PdTaBO6 (R3m) | ML-r²SCAN | mean atomic volume: 10.6 Å^3/atom
NaLiZrF7 (Pc) | ML-r²SCAN+rVV10 | mean atomic volume: 12.4 Å^3/atom
Cu4Mn3Ga2Te9 (C2) | ML-r²SCAN | mean atomic volume: 28.3 Å^3/atom
Lu2ZnFeAsO8 (Pbca) | ML-r²SCAN+U | mean atomic volume: 11.2 Å^3/atom